Estimates for ideal, clean interfaces

Q: What does surrogate r2SCAN+rVV10 give for Fe4N(100) (Pm-3m) on a Zr(10-11) (P6_3/mmc) substrate?
A: The work of separation is 4.01 J/m².

Task: estimate the surrogate r2SCAN+rVV10 result for TaSb2(20-1) (C2/m) on a Cu3VS4(110) (P-43m) substrate (remark: this method failed a lab check: work of separation).
Answer: work of separation 0.83 J/m²

Task: estimate the surrogate r2SCAN+rVV10 result for SrTl(100) (Pm-3m) on a Cu3Al(021) (Pmmn) substrate.
Answer: work of separation 2.05 J/m²

Task: estimate the surrogate r2SCAN+rVV10 result for P3121 BaZnO2(01-12) on P4mm BaTiO3(110).
Answer: work of separation 1.76 J/m²

Task: estimate the surrogate r2SCAN+rVV10 result for FeCo(110) (Pm-3m) on a SrF2(110) (Fm-3m) substrate (remark: this method failed a lab check: work of separation).
Answer: work of separation 0.67 J/m²

Q: What does surrogate r2SCAN+rVV10 give for Im-3m W(100) on P-6m2 TaN(10-10)?
A: The work of separation is 3.84 J/m².

Task: estimate the surrogate r2SCAN+rVV10 result for Cd(0001) on IrO2(100) (rutile structure) (remark: this method has passed no lab check, and failed one on pairs that react).
Answer: work of separation 1.81 J/m²

Q: What does surrogate r2SCAN+rVV10 give for Ta2C(10-10) (P-3m1) on a RbHoS2(10-11) (R-3m) substrate (remark: this method failed a lab check: work of separation)?
A: The work of separation is 1.93 J/m².

Q: What does surrogate r2SCAN+rVV10 give for FeRh(100) (Pm-3m) on a Mo2B(001) (I4/mcm) substrate?
A: The work of separation is 4.54 J/m².

Q: What does surrogate r2SCAN+rVV10 give for HfN(100) (Fm-3m) on a CuAu3(110) (Pm-3m) substrate?
A: The work of separation is 2.48 J/m².

Q: What does surrogate r2SCAN+rVV10 give for Pt2Si3(10-10) (P6_3/mmc) on a Co(10-11) (P6_3/mmc) substrate?
A: The work of separation is 3.67 J/m².

Task: estimate the surrogate r2SCAN+rVV10 result for Au(100) (Fm-3m) on a Gd2BiO2(001) (I4/mmm) substrate.
Answer: work of separation 2.7 J/m²